Compound  Space group  Method  m_e* [m_0]
rhombohedral SnGa2Ta2MgF18  #148  ML-r2SCAN  15
CsPaUO6  Imma  ML-r2SCAN  32
rhombohedral MgSr2B6O12  #148  ML-r2SCAN  0.6
triclinic potassium magnesium manganese oxide (K3MgMn2O6)  #1  ML-r²SCAN+U  8
rhombohedral Al3Li9H6F14  #160  ML-r2SCAN  1.6
monoclinic lanthanum indium chromium selenide (La3InCrSe7)  #6  ML-r2SCAN  3
Mg8ZnHg7S16  C2/c  ML-HSE06 with spin-orbit coupling where it matters, over all directions  0.26
monoclinic Cs6SIBrCl2  #12  ML-r²SCAN+rVV10  0.4
orthorhombic cesium zirconium arsenide (Cs2ZrAs2)  #72  ML-r²SCAN+rVV10  1.1
orthorhombic calcium ytterbium indium oxide (CaYbInO4)  #62  ML-r²SCAN+rVV10  23
orthorhombic barium silver plutonium selenide (BaAgPuSe3)  #63  ML-r²SCAN+rVV10  7
AgPbBr3  Cmcm  ML-r²SCAN+rVV10  0.5
monoclinic Ba4Se3S  #13  ML-r²SCAN+rVV10  0.4
triclinic Cu3P2H8  #1  ML-r2SCAN  0.7
monoclinic GaAs3Se5Cl4  #11  ML-r²SCAN+rVV10  1.3
monoclinic potassium aluminum oxide (K2Al4O7)  #14  ML-r²SCAN+rVV10  0.5
monoclinic MgInF5  #15  ML-r2SCAN  0.6
triclinic C12H8N2O9P2AsZn2  #2  ML-r²SCAN+rVV10  11
orthorhombic DyCuGeS3  #63  ML-r2SCAN  0.5
monoclinic PtSiSb  #14  ML-r2SCAN  0.4
monoclinic GePdOsO6  #15  ML-r²SCAN+U  1.3
tetragonal Pt4Hg4NaK7Cl24  #139  ML-r²SCAN+rVV10  0.7
MgLaAgS3  Cmcm  ML-r2SCAN  0.9
monoclinic Ga3Si2NiIr2O10  #12  ML-r2SCAN  1.0
triclinic C30H34P2S2  #1  ML-r²SCAN+rVV10  5
KRbCd2Sb2  P-3m1  ML-r²SCAN+rVV10  0.07
orthorhombic strontium orthotitanate  #70  ML-r2SCAN  0.6
monoclinic SnTlBr2F  #11  ML-HSE06 with spin-orbit coupling where it matters, over all directions  0.5
monoclinic SbOs2O13P3  #15  ML-r²SCAN+U  3
monoclinic rubidium potassium vanadium iodide (Rb2KVI6)  #12  ML-r²SCAN+U+rVV10  9
triclinic rubidium sodium plutonium oxide (Rb4NaPu3O12)  #2  ML-HSE06 with spin-orbit coupling where it matters, over all directions  3
Ag2Al2GeS6  C2/m  ML-r2SCAN  0.7